Surrogate-model predictions

formula	method	remark	result
Pnma CaTiO3(100) on Pnma LaGaO3(001)	ML-estimated r2SCAN+rVV10	-	work of separation (WoS) 2.8 J/m²
germanium(110)/sodium pentasulfide (110) junction	ML-estimated r2SCAN+rVV10	-	work of separation (WoS) 0.7 J/m²
scandium diboride (11-20)/copper gallium diselenide (103) junction	ML-estimated r2SCAN+rVV10	this method failed a lab check: work of separation	work of separation (WoS) 1.9 J/m²
ZrRu(100)/tin dioxide (110) junction	ML-estimated r2SCAN+rVV10	this method failed a lab check: work of separation	work of separation (WoS) 4.3 J/m²
CaCd2P2(10-11)/rhombohedral alumina(11-23) junction	ML-estimated r2SCAN+rVV10	-	work of separation (WoS) 1.3 J/m²
SrAgP(10-12)/calcium metaborate (001) junction	ML-estimated r2SCAN+rVV10	-	work of separation (WoS) 0.8 J/m²
magnesium(10-10)/tetragonal zirconia(101) junction	ML-estimated r2SCAN+rVV10	this method failed a lab check: work of separation	work of separation (WoS) 0.9 J/m²
P63/mmc Ru(0001) on Fm-3m Pd(110)	ML-estimated r2SCAN+rVV10	-	work of separation (WoS) 4 J/m²
Y(0001) on ZrN(110) (rock salt structure)	ML-estimated r2SCAN+rVV10	this method has passed no lab check, and failed one on pairs that react	interfacial cleavage energy 3.5 J/m²
tantalum nitride (10-10) (P-6m2)/hafnium digermanide (021) junction	ML-estimated r2SCAN+rVV10	-	work of separation (WoS) 1 J/m²
silver(111)/cubic hafnium oxide (110) junction	ML-estimated r2SCAN+rVV10	this method failed a lab check: work of separation	work of separation (WoS) 0.9 J/m²
Bi(0001) on BaO-ended BaSnO3(001) (cubic perovskite structure)	ML-estimated r2SCAN+rVV10	this method failed a lab check: a work of adhesion's change between two substrates	interfacial cleavage energy 0.4 J/m²
MgPd(111)/thallium(0001) junction	ML-estimated r2SCAN+rVV10	-	work of separation (WoS) 1.9 J/m²
P63/mmc Ti2GaC(10-10) on Fm-3m Co(110)	ML-estimated r2SCAN+rVV10	-	work of separation (WoS) 2.4 J/m²
film of titanium nitride (001) on niobium carbide (001)	ML-estimated r2SCAN+rVV10	this method has passed no lab check, and failed one on pairs that react	interfacial cleavage energy 1.3 J/m²
BaNb4O6(001)/strontium oxide (100) junction	ML-estimated r2SCAN+rVV10	this method failed a lab check: work of separation	work of separation (WoS) 1.1 J/m²
zinc gallium telluride (100)/cubic boron nitride (100) junction	ML-estimated r2SCAN+rVV10	-	work of separation (WoS) 0.7 J/m²
V3Sn(100)/TmMg(110) junction	ML-estimated r2SCAN+rVV10	-	work of separation (WoS) 2.8 J/m²
zirconium nitride (100)/indium monotelluride (100) junction	ML-estimated r2SCAN+rVV10	-	work of separation (WoS) 1.2 J/m²
aluminum(100)/bismuth oxysulfide (011) junction	ML-estimated r2SCAN+rVV10	this method failed a lab check: work of separation	work of separation (WoS) 1.1 J/m²
Fm-3m Au(100) on P-43n Ag3PO4(100)	ML-estimated r2SCAN+rVV10	this method failed a lab check: work of separation	work of separation (WoS) 1.4 J/m²
magnesium bromide (0001)/indium fluoride (0001) junction	ML-estimated r2SCAN+rVV10	-	work of separation (WoS) 0.2 J/m²
I4/mmm La2BiO2(101) on Pnma BaCl2(001)	ML-estimated r2SCAN+rVV10	this method failed a lab check: work of separation	work of separation (WoS) 0.6 J/m²
molybdenum disilicide (001)/PrCd(100) junction	ML-estimated r2SCAN+rVV10	-	work of separation (WoS) 3 J/m²
sodium(110)/tetragonal hafnium oxide (100) junction	ML-estimated r2SCAN+rVV10	this method failed a lab check: work of separation	work of separation (WoS) 0.7 J/m²
I41md NbP(101) on R-3m PtCoO2(0001)	ML-estimated r2SCAN+rVV10	-	work of separation (WoS) 5.5 J/m²
CaZn2As2(10-11)/cobalt aluminate (100) junction	ML-estimated r2SCAN+rVV10	-	work of separation (WoS) 1.4 J/m²
Pnma HfSi(110) on R-3c InF3(10-14)	ML-estimated r2SCAN+rVV10	this method failed a lab check: work of separation	work of separation (WoS) 2.1 J/m²
strontium carbonate (100)/ZnPtF6(01-12) junction	ML-estimated r2SCAN+rVV10	-	work of separation (WoS) 0.8 J/m²
AgMg(110) on Ga2O3(0001) (corundum structure)	ML-estimated r2SCAN+rVV10	this method failed a lab check: a work of adhesion's change between two substrates	interfacial cleavage energy 2.2 J/m²
Fdd2 Y3Ge5(011) on I4/m Zr5Te4(100)	ML-estimated r2SCAN+rVV10	-	work of separation (WoS) 1.1 J/m²
vanadium monoboride (111)/AlInN2(010) [wurtzite (10-10)] junction	ML-estimated r2SCAN+rVV10	this method failed a lab check: work of separation	work of separation (WoS) 2.6 J/m²